Estimated by a model fitted to DFT

We ran ML-predicted r²SCAN+rVV10 on P-6m2 WC(10-11) on P4/mmm NbIr(110) and found that its separation work is 5.36 J m⁻².